The following values are all machine-learning estimates of the named functional's results, rather than calculations or measurements. Some random noise has been added.

We report the ML-predicted HSE06 interstitial detachment energy (cost of moving the added interstitial far from the cluster, all species neutral) for germanium containing the Pd interstitial attached to a vacancy whose nearest neighbours include two Se as 2.5 eV.
Evaluating the trap binding energy (last interstitial only, all species neutral, positive if trapped) for the complex formed when the C interstitial joins a vacant site bordered by three Al in substitutional positions in Ge (Fd-3m) with ML-predicted HSE06 gives 6.0 eV.
Within ML-predicted HSE06, the defect-pair binding energy (all species neutral, positive for attraction) for one C atom in place of a host Ge atom and a single Hf interstitial side by side in germanium comes to about 1.4 eV.
With exchange and correlation described by ML-predicted HSE06, the pairwise binding energy for a pair of adjacent defects in Si (Fd-3m) comprising an extra Ti atom between lattice sites and vanadium on a host lattice site (remark: all defects neutral) is about 2.12 eV.
Modelling the first-neighbour pair formed by an extra H atom between lattice sites and Zn substituting for Si in SiGe, ordered as zinc blende (the real alloy is random) with ML-predicted HSE06, one finds that the pair binding energy (neutral charge states, negative if unbound) is about 2.1 eV.
Evaluating the trap binding energy (last interstitial only, all species neutral, positive if trapped) for the complex formed when Nb at an interstitial site joins the vacancy-dopant cluster Bi2V in Si (Fd-3m) with ML-predicted HSE06 gives 2.1 eV.
The entry for the complex formed when interstitial Pd joins the vacancy-dopant cluster Si4V in Ge (remark: all defects neutral) records the ML-predicted HSE06 stepwise interstitial binding energy as 3.9 eV.
Here the total complex binding energy (summed formation energies of the neutral constituents minus that of the neutral cluster) for a vacancy whose nearest neighbours include one In and one C in Si (Fd-3m) is given by ML-predicted HSE06 as about 2.3 eV.
Modelling a single N interstitial with an interstitial Al atom as its nearest neighbour in Ge (Fd-3m) with ML-predicted HSE06, one finds that the neutral-pair binding energy is 3.1 eV.
